Estimated by a model fitted to DFT

## SiC (space group F-43m), +1 state of Fe_Si bound to a nearest-neighbour Si vacancy, 3C
ML-r2SCAN results
hopping barrier for long-range diffusion: 5.34 eV